Estimates, from a fitted model

ML-estimated thermal conductivity [W/m·K]
Ba2SrSiB8S17 is 1.28
Ag4Sb3Te4 is 0.75
VPdSn intermetallic is 4.35
K3PrEu2 intermetallic is 4.69
Yb3Sc5Si2O16 is 3.92
Mg2Ge0.67Si0.33 is 3.85
Gd2.99Fe5Pb0.01O12 (gadolinium iron lead oxide) is 4.58
lead tetrabromide is 0.55
MgEu2Sb2 (P-3m1) is 1.31
Fe3Sn2Te6 is 1.46
Dy2Zr2Te7 (dysprosium zirconium telluride) is 0.78
Ba2SiTe2S2 is 0.83
Mg3Bi4Pd4 is 20.2
Ca0.94Fe0.06SiO3 is 3.42
CaMg(SnO3)2 (#148) is 6.6
Gd2.98Pb0.02Fe5O12 (gadolinium lead iron oxide) is 4.49
Sr3In3Ga5Mo2O19 is 2.08
TmB2ClO4 (#2) is 4.30
Na0.85K0.15SbTe2 is 0.58
Ga0.82Sb1.18Te0.15 is 3.16
HgTe0.99Se0.01 is 1.60
LiEr0.63Lu0.37Cl4 (lithium erbium lutetium chloride) is 1.15
Ag0.39Te0.61 is 7.1
Ta1.6Nb0.4PdS6 (tantalum niobium palladium sulfide) is 10.8
Rb3AlTe3 (rubidium aluminum telluride) is 0.61
InCr5S8 (indium chromium sulfide) is 2.22
Cd5Sc6S14 (cadmium scandium sulfide) is 2.63
RbSb3O8 (#15) is 5.3
FeAs4 (iron arsenide) is 5.6
Zn2PdO4 (zinc palladium oxide) is 5.9
LuAs3O9 (#9) is 4.28
Cd0.8232Zn0.0168Be0.04Mg0.12Se is 2.16